Estimated by a model fitted to DFT

α-quartz O2Si, complex formed by Cd incorporated on the Si sublattice and S incorporated on the O sublattice by ML-estimated HSE06 (remark: shallow levels aren't counted) -> (+2/+1) defect level above the top of the valence band 1.68 eV
sphalerite (SZn), complex formed by Sn incorporated on the Zn sublattice and interstitial Cu by surrogate HSE06 (remark: shallow levels aren't counted) -> (+1/-1) defect level above the top of the valence band 2.78 eV
β-Si3N4 (P63/m), Be on Si's site next to P on N's site by ML-HSE06 (remark: shallow levels aren't counted) -> (-1/-2) defect level above the top of the valence band 2.91 eV
m-HfO2, complex formed by Sc incorporated on the Hf sublattice and interstitial N by ML-estimated HSE06 (remark: shallow levels aren't counted) -> (+2/+1) defect level above the top of the valence band 1.41 eV
cuprite (Cu2O), complex formed by Re incorporated on the Cu sublattice and interstitial Na by ML-predicted HSE06 (remark: shallow levels aren't counted) -> (+3/+2) defect level above the top of the valence band 0.23 eV
C (Fd-3m), S on C's site next to interstitial Fe by ML-HSE06 (remark: shallow levels aren't counted) -> (+3/+2) defect level above the top of the valence band 0.33 eV
monoclinic Ga2O3, complex formed by Nb incorporated on the Ga sublattice and Zn incorporated on the Ga sublattice by ML-estimated HSE06 (remark: shallow levels aren't counted) -> (+1/0) defect level above the top of the valence band 3.27 eV
HfO4Si (I41/amd), complex formed by Fe incorporated on the Si sublattice and Mg incorporated on the Si sublattice by surrogate HSE06 (remark: shallow levels aren't counted) -> (-3/-4) defect level above the top of the valence band 5.53 eV
CaF2 (Fm-3m), complex formed by Hf incorporated on the Ca sublattice and P incorporated on the F sublattice by ML-predicted HSE06 (remark: shallow levels aren't counted) -> (-1/-2) defect level above the top of the valence band 8.8 eV
2H-MoS2, complex formed by Se incorporated on the S sublattice and interstitial Cr by ML-predicted HSE06 (remark: shallow levels aren't counted) -> (+2/+1) defect level above the top of the valence band 0.73 eV
c-Si, complex formed by a substitutional Cr dopant and interstitial O by surrogate HSE06 (remark: shallow levels aren't counted) -> (+2/+1) defect level above the top of the valence band 0.2 eV
B1 MgO, complex formed by Sc incorporated on the Mg sublattice and interstitial Fe by surrogate HSE06 (remark: shallow levels aren't counted) -> acceptor ionization energy (0/-1) 6.38 eV
sapphire (Al2O3), complex formed by Se incorporated on the O sublattice and interstitial Cl by ML-estimated HSE06 (remark: shallow levels aren't counted) -> (+2/+1) defect level above the top of the valence band 1.53 eV
diamond-cubic Ge (Fd-3m), Y on Ge's site next to a vacancy of Ge by ML-estimated HSE06 (remark: shallow levels aren't counted) -> (-2/-3) defect level above the top of the valence band 0.57 eV
sphalerite-type CdTe, complex formed by I incorporated on the Te sublattice and Nb incorporated on the Cd sublattice by ML-estimated HSE06 (remark: shallow levels aren't counted) -> (+2/+1) defect level above the top of the valence band 0.99 eV
zinc-blende GaAs (F-43m), Sb on Ga's site next to Zr on Ga's site by estimated HSE06 (remark: shallow levels aren't counted) -> (+3/+2) defect level above the top of the valence band 1.1 eV